{"formula": "Mn4Te3S", "sg": "P-3", "xc": "ML-r2SCAN+rVV10 and r2SCAN", "m* (hole polaron) [mₑ]": 0.65}
{"formula": "Al0.5Ga0.5As/In0.125Al0.875P on GaP(001)", "xc": "ML-HSE06 with spin–orbit coupling", "estimated Eg(Al0.5Ga0.5As) [eV]": 1.53}
{"formula": "Sc3Ca2S6", "sg": "C2/m", "xc": "ML-r2SCAN", "net magnetization [μ_B/atom]": 0.000}
{"formula": "MnBe4Se5", "sg": "Cm", "xc": "ML-r2SCAN+rVV10", "maximum local spin magnetic moment μ_spin within a sphere [Bohr magnetons]": 4.07}